Learned estimates of DFT results (not simulated directly)

monoclinic Ta4RePt2 in P2_1/m, monoclinic
functional: ML-DFT (r2SCAN)
formation energy: -0.49 eV per atom

Pt3Sn(111) coating on CaTiO3(100)
functional: ML-r2SCAN+rVV10
remark: this method failed a lab check
work of separation: 0.87 J/m²

glassy Ga0.54As0.39Sb0.07
functional: an ML model of a learned potential
density: 4.92 g/cm³

iodine in rhodium at 600 K
functional: ML-DFT (r2SCAN)
free energy of segregation to grain boundaries: -1.32 eV

Y2NiZrO6 in P21/c, (112) surface
functional: ML-DFT (r2SCAN)
adsorption energy of NH3 by r2SCAN: -1.34 eV

monoclinic Ti2CuMoPd3 in C2/m, monoclinic
functional: ML-DFT (r2SCAN)
bulk modulus: 185 GPa

triclinic Ca4CuP3 in P1, triclinic
functional: ML-r2SCAN and r2SCAN+rVV10
static dielectric constant: 17.3

BeGe2P2 in P31m
functional: ML-DFT (r2SCAN)
mean lattice thermal conductivity with one isotope of each element at 300 K by the Boltzmann equation in r2SCAN: 45 W/(m K)

amorphous Al61Sb31Ta8 oxide
functional: ML-hybrid DFT (HSE06)
remark: a learned potential made the glass
estimated gap with tail states: 4.38 eV

cubic K2O(110)/chalcopyrite MgGeAs2(001)
functional: ML-r2SCAN+rVV10 with HSE06 band edges
valence offset (film less substrate): -0.90 eV

ScAu on 6H-SiC(000-1)
functional: ML-r2SCAN with HSE06 band edges
remark: this method failed a lab check
electron barrier: 1.19 eV

amorphous Nb0.8Mg0.2S1.89N0.21 on 4H-SiC
functional: ML-r2SCAN with hybrid band edges
remark: a learned potential made the glass; this method failed a lab check
electron barrier: 0.19 eV

TaV2 on 3C-SiC(110)
functional: ML-DFT (r2SCAN)
interface energy: 1.42 J/m²

SrZn4 in P4mm, (001) surface
functional: ML-DFT (r2SCAN)
surface energy: 0.89 J/m²

Sm on InGaAs2(001)
functional: ML-DFT (r2SCAN)
interface energy: -3.65 J/m²

Pd in Fm-3m, dilute Sb solute
functional: ML-DFT (r2SCAN)
heat of solution from its element: -1.73 eV